Rough figures, taken from calculations and perturbed at random.

At the approximate DFT (r2SCAN) level, the energy change on moving from the main interface site to an interstitial site in the interior of In0.25Ga0.75As for the hydrogen interstitial at the interface between In0.25Ga0.75As and the GaAs(001) substrate (at a coverage of 1.56 × 10¹⁴ atoms cm⁻²) is -0.1 eV.
For a system consisting of the B–Be complex (B_C–Be_Si) in 4H-carborundum (P6_3mc) (remark: B_C–Be_Si can rearrange into a lower defect), the approximate hybrid DFT (HSE06) metastable (0/-1) charge transition level below the CBM is 2.75 eV.
For reference, the approximate DFT (r2SCAN) lowest energy found at a separation of 6.11 Å relative to the nearest-neighbor pair (charge state -4) for the vacancy–vacancy complex (V_Zn–V_Zn) in sphalerite zinc telluride (remark: v_Zn–v_Zn can rearrange into a lower defect) is about -0.45 eV.
If approximate hybrid DFT (HSE06) is used for the Be–Hf complex (Be_Al–Hf_Al) in wurtzite aluminium nitride (P6_3mc), the resulting binding energy of the complex for EF at midgap (positive = bound) is 0.7 eV.
Turning to Be_i diffusion in ZnS (zinc(II) sulfide) (F-43m, zinc-blende, +2 charge state), the approximate DFT (r2SCAN) barrier to long-range migration in three dimensions amounts to 1.0 eV.
Property: binding energy of the complex for (As_Si–V_Si)^{-3} from As_Si^{-1} + V_Si^{-2} (positive = bound); system: As on Si's site next to a vacancy of Si in alpha-quartz SiO2 (P3221) (remark: As_Si–v_Si(-3) may not be converged; the host may rearrange around v_Si(-2)); approximate hybrid DFT (HSE06) value: about 2.08 eV.
The value we adopt for the approximate DFT (r2SCAN) barrier to long-range migration in three dimensions of vacancy-mediated Se diffusion on the Ge sublattice in Ge (germanium) (Fd-3m, diamond-cubic, -2 charge state) is about 1.37 eV.
The approximate r2SCAN with HSE06 band edges result for the hole Schottky barrier of ZrGa/zinc sulfide (001) (remark: this method failed its lab check) is 2.21 eV.
For the copper interstitial at the interface between In0.5Al0.5P and the In0.5Ga0.5P(001) substrate (at a coverage of 1.55 × 10¹⁴ atoms cm⁻²), we find the approximate DFT (r2SCAN) segregation energy from bulk In0.5Ga0.5P to be -0.1 eV.
Approximate DFT (r2SCAN) puts the binding energy of the complex for (Ba_Hf–Cu_i)^{+2} from Ba_Hf^{0} + Cu_i^{+2} (positive = bound) for the Ba–Cu complex (Ba_Hf–Cu_i) in baddeleyite-type hafnium dioxide (remark: the host may rearrange around Ba_Hf(0)) at about 0.9 eV.
With approximate hybrid DFT (HSE06), the segregation energy relative to bulk germanium for Pb in place of Ge or Si at the interface of Ge on Si(110) (1.59×10¹⁴ per cm²) is -0.03 eV.
[approximate r2SCAN+rVV10] The work per unit area to rigidly separate the interface for 1L-MoSSe (Se side down) supported on yttrium(0001) is 1.79 J/m^2.
Based on approximate r2SCAN with HSE06 band edges, the electron Schottky barrier for yttrium diboride/diamond(001) (remark: this method failed its lab check) is estimated at 3.91 eV.
Approximate r2SCAN+rVV10 with HSE06 band edges puts the hole Schottky barrier for Cmcm TaB(111) on Im-3 IrAs3(110) (remark: this method failed a lab check: a barrier's change between two metals on one substrate) at about -0.38 eV.
For the Ru (10-12) GB with C_i (site 1) + V_Ru (loose site) in a 2× cell, we find the approximate DFT (r2SCAN) segregation energy per defect to be -0.52 eV.
For the binding energy of the complex for (H_i–H_i)^{0} from H_i^{0} + H_i^{0} (positive = bound) for the H–H complex (H_i–H_i) in 2H-tungsten(IV) selenide, the approximate hybrid DFT (HSE06) value is about 1.77 eV.
